Machine-learning estimates, not calculations

Within ML-predicted HSE06, the K_C-O_C pair in 4H-SiC (remark: shallow levels aren't counted) is found to have a -1/-2 thermodynamic level below the CBM of 0.08 eV.

Within ML-predicted HSE06, Fe on Mg's site next to Ge on Mg's site in rock-salt MgO (remark: shallow levels aren't counted) is found to have a +3/+2 level below the conduction band minimum of 4.05 eV.